Neural-network predictions for real and hypothetical materials

At the ML-r²SCAN level, SnBe2TeP4 (I-4) (at 300 K) shows a κL (isotopically pure) of 26.7 W/mK.

At the ML-r²SCAN level, amorphous Al68Sr28Zn4 oxide (remark: a learned potential made the glass) shows a static k value of 9.6.